Estimated by a model fitted to DFT

TiAl-ended Ti3AlC(111) (antiperovskite type) covered by Ce(001) was studied in estimated r2SCAN+rVV10 (remark: this method has passed no lab check, and failed one on pairs that react), where its interface separation energy equals 2.79 J m-2.

Within estimated r2SCAN+rVV10, AlGaN2(100) [wurtzite (11-20)] on SrTiO3(110) is found to have a work of separation per unit area of 2.1 J m-2.

Li(110) on Nd2O2S(0001) was studied in estimated r2SCAN+rVV10 (remark: this method failed a lab check: work of separation), where its work of separation per unit area equals 1.02 J m-2.

Within estimated r2SCAN+rVV10, Cu(111) on LaRh2(111) is found to have a work of separation per unit area of 2.6 J m-2.

Within estimated r2SCAN+rVV10, Fe(110) on BaSnF6(10-10) (remark: this method failed a lab check: work of separation) is found to have a work of separation per unit area of 0.51 J m-2.

Within estimated r2SCAN+rVV10, TbHg(100) on Ag(110) is found to have a work of separation per unit area of 2.28 J m-2.

Fm-3m Co(100) on P6/mmm ZrB2(10-11) was studied in estimated r2SCAN+rVV10, where its work of separation per unit area equals 3.82 J m-2.

Within estimated r2SCAN+rVV10, AlN(11−20) (wurtzite type) covered by Ir(111) (remark: this method failed its lab check) is found to have an interface separation energy of 2.4 J m-2.